Values estimated by a neural network (not calculations)

NaCN (space group Pmmn); ML-r²SCAN; Young's modulus (Y) 25.8 GPa
Bi14H14MnN10 (space group P21/c); ML-r2SCAN+rVV10; Young's modulus (Y) 39.6 GPa
Pb2Bi2O7 (space group P21); ML-r2SCAN+rVV10; Young's modulus (Y) 105 GPa
HfYGd2NO5 (space group Ibca); ML-r²SCAN; Young's modulus (Y) 184 GPa
CuBeF7 (space group P3); ML-r2SCAN+rVV10; Young's modulus (Y) 44.0 GPa
Al2CoZr3C (space group Fd-3m); ML-r²SCAN; Young's modulus (Y) 260 GPa
Os2Th4Br3 (space group P-3m1); ML-r2SCAN+D4; Young's modulus (Y) 38.6 GPa
Sn2GaSbTe6 (space group P-31c); ML-r2SCAN+rVV10; Young's modulus (Y) 29.5 GPa